This document contains no calculations or measurements, only machine-learned estimates of what each named method would give. Some random noise has been added.

The entry for S occupying one Si site at the interface of amorphous Al2Hf2O7 on Si(001) (remark: an idealized interface; a learned potential made the glass) records the surrogate r2SCAN best-site segregation energy as -1.49 eV.
Evaluating the interfacial work of separation for the CuPd(110)/Sr-ended SrVO3(001) (cubic perovskite structure) boundary decorated with 2.7 N atoms per square nanometre (remark: not checked against measurements) with surrogate r2SCAN gives 1.21 J/m².
The surrogate r2SCAN data give the segregation energy (best interface site versus semiconductor bulk, negative values favour pile-up) for the CoSi/Ge(111) heterointerface hosting the Zn_i defect (remark: an idealized interface) as -1.7 eV.
In the case of the Ge-on-Zr substitution with the V_Si defect as its nearest neighbour in zircon, ZrSiO4, the neutral-state binding energy from surrogate HSE06 is 1.1 eV.
Applied to H on the P sublattice as a nearest neighbour of Ti substituting for Ga in zinc-blende GaP, surrogate HSE06 gives the association energy (energy released on pairing, with all species neutral) as 2.33 eV.
For reference, the surrogate HSE06 association energy (energy released on pairing, with all species neutral) for the first-neighbour pair formed by an empty Ge lattice site and the Al-on-Ge substitution in SiGe, ordered as zinc blende (the real alloy is random) is 1.27 eV.
The table lists the surrogate r2SCAN+rVV10 separation energy per unit area (after relaxation, impurity kept on the side that minimizes the energy) for the W(110)-on-anti-CdI2-type Nb2C(0001) interface carrying 7.1 atoms of N per square nanometre (remark: this method has passed no lab check, and failed one on pairs that react) as 4.3 J/m2.
This section concerns a vacancy whose nearest neighbours include four Zn in germanium after capturing interstitial Hf, whose interstitial trapping energy (energy before capture minus energy after, neutral charge states throughout) in surrogate HSE06 is about 2.3 eV.
Based on surrogate r2SCAN, the interface segregation energy (lowest-energy interface site minus semiconductor bulk site) for a single Ag interstitial at the interface of Si(110) with an overlayer of Ni2Ge (Co2Si type) (remark: an idealized interface) is estimated at about -1.57 eV.
The surrogate r2SCAN number for the interface segregation energy (referenced to the dopant inside the semiconductor, negative if the best interface site attracts it) of V on Ge(001) with an interstitial Ti atom at the interface (remark: an idealized interface) is -3.1 eV.
If you need the neutral-pair binding energy for Al at an interstitial site in the first coordination shell of the Cu interstitial in silicon, surrogate HSE06 gives 0.3 eV.
This section concerns TaN-ended TaN(10-11) (tungsten carbide structure) coated with Bi(0001), with 2.00 ML of N at the boundary (remark: not checked against measurements), whose relaxed work of separation in surrogate r2SCAN is 0.3 J/m2.
For an interface holding an amount of O equivalent to 1.12 ML between Ce(111) and α-MoB-type MoB(110) (remark: not checked against measurements), the work of separation (relaxed separated slabs minus the joined interface, per unit area, with the impurity on its preferred side) at the surrogate r2SCAN level of theory is 0.46 J/m².
Method: surrogate r2SCAN; property: best-site segregation energy; structure: the Sb_Si substitutional defect at the CaAl2/Si(111) interface (remark: an idealized interface); value: about -1.1 eV.
Property: relaxed interfacial work of separation; system: rock salt-type HfC(001) coated with Fe(110), with C at a dose of 4.0e14 cm^-2 at the boundary (remark: not checked against measurements); surrogate r2SCAN value: about 3.4 J/m2.
